Estimates, from a fitted model

For each compound: ML-estimated P-wave velocity [km s⁻¹]; ML-estimated thermal conductivity κ [W/(cm K)]; ML-estimated Debye temperature θ_D [K]; ML-estimated thermal expansion coefficient [ppm/K]
Mo3As2O11: 4.0 0.0314 310 15
Ta0.3Ti0.7: 4.3 0.124 200 8
NiGaBa2: 2.5 0.0328 120 21
LuCo0.03SbNi0.97: 4.5 0.0384 320 11
Ba4Co3H6: 3.4 0.0195 210 17
NaZn4P3: 4.6 0.0252 310 20
orthorhombic SeF6 [Pnma]: 2.3 0.0141 150 35
Gd6Bi2Ru: 3.1 0.0242 170 13